Estimated by a model fitted to DFT

| crystal | functional | remark | work of separation [J/m²] |
|---|---|---|---|
| AgMg(110) on TaN-ended Ta2N(−12−11) (ε-Fe2N structure) | ML-estimated r2SCAN+rVV10 | this method has passed no lab check, and failed one on pairs that react | 2.31 |
| Nb4O5 (201)/InSe (0001) (P-6m2) interface | ML-estimated r2SCAN+rVV10 | this method failed a lab check: work of separation | 0.69 |
| β-W (100)/SiO2 (100) (I-42d) interface | ML-estimated r2SCAN+rVV10 | this method failed a lab check: work of separation | 2.82 |
| calcite-type MgCO3 (10−14)/Sn (100) interface | ML-estimated r2SCAN+rVV10 | this method failed a lab check: a work of adhesion's change between two substrates | 0.33 |
| fluorite-type SrF2 (110)/Os (0001) interface | ML-estimated r2SCAN+rVV10 | this method failed a lab check: a work of adhesion's change between two substrates | 0.49 |
| CuSe2 (101)/AlB2 (10-11) interface | ML-estimated r2SCAN+rVV10 | - | 1.45 |
| CaAg (111)/CdAs2 (110) interface | ML-estimated r2SCAN+rVV10 | this method failed a lab check: work of separation | 1.59 |
| Bi2Ru2O7 (100)/KBr (100) interface | ML-estimated r2SCAN+rVV10 | this method failed a lab check: work of separation | 0.44 |
| TiIr3 (110)/CoSn (20-21) interface | ML-estimated r2SCAN+rVV10 | - | 3.55 |
| Hf5Al3N (10-10)/TaN (10-11) (P-62m) interface | ML-estimated r2SCAN+rVV10 | - | 3.24 |
| TbMg (111)/YMg (100) interface | ML-estimated r2SCAN+rVV10 | - | 1.92 |
| Cmc21 Si2N2O(100) on P63mc AlN(11-20) | ML-estimated r2SCAN+rVV10 | - | 2.74 |
| MoN-terminated δ-MoN-type MoN (11−20)/Be (0001) interface | ML-estimated r2SCAN+rVV10 | this method has passed no lab check, and failed one on pairs that react | 3.27 |
| R-3m CuAlO2(11-20) on Cmcm Sr2Ta2O7(010) | ML-estimated r2SCAN+rVV10 | - | 0.97 |
| Xe (100)/KrF2 (101) interface | ML-estimated r2SCAN+rVV10 | - | 0.15 |
| LuIr2 (110)/LiTa3O8 (110) interface | ML-estimated r2SCAN+rVV10 | this method failed a lab check: work of separation | 2.22 |
| R-3c Ti2O3(0001) on I4/mmm Pa(110) | ML-estimated r2SCAN+rVV10 | - | 3.39 |
| AuZn (111)/TaNi2 (110) interface | ML-estimated r2SCAN+rVV10 | - | 3.32 |
| MgTiO3 (10-14)/cubic GeTe (110) interface | ML-estimated r2SCAN+rVV10 | - | 0.55 |
| Sn (100)/BaNiO3 (10-10) interface | ML-estimated r2SCAN+rVV10 | this method failed a lab check: work of separation | 0.75 |
| Hf-terminated orthorhombic perovskite-type SrHfO3 (101)/Fe (110) interface | ML-estimated r2SCAN+rVV10 | this method failed a lab check: a work of adhesion's change between two substrates | 1.63 |
| TiAl3 (001)/HfW2 (100) interface | ML-estimated r2SCAN+rVV10 | - | 4.85 |
| ZrRu (110)/Pd2Si (0001) interface | ML-estimated r2SCAN+rVV10 | - | 3.65 |
| RhSi (111)/Ti3Al (0001) interface | ML-estimated r2SCAN+rVV10 | - | 4.45 |
| LaSb (100)/GaP (110) interface | ML-estimated r2SCAN+rVV10 | this method failed a lab check: work of separation | 0.72 |
| SrN2O6 (110)/AlSb (110) interface | ML-estimated r2SCAN+rVV10 | - | 0.53 |
| Fm-3m Ni(100) on P21/m Ta2Se3(10-1) | ML-estimated r2SCAN+rVV10 | - | 1.82 |
| Ba3SiO5 (110)/InF3 (01-12) interface | ML-estimated r2SCAN+rVV10 | - | 2.16 |
| Cmcm TaB(001) on Fd-3m LiGa(100) | ML-estimated r2SCAN+rVV10 | - | 2.81 |
| HfN (100)/Ca3SiO (100) interface | ML-estimated r2SCAN+rVV10 | this method failed a lab check: work of separation | 0.82 |
| CaZn2P2 (0001)/SrMg2As2 (0001) interface | ML-estimated r2SCAN+rVV10 | - | 1.02 |
| P42/mnm RuO2(110) on I4/mcm Ta2Ni(101) | ML-estimated r2SCAN+rVV10 | - | 4.72 |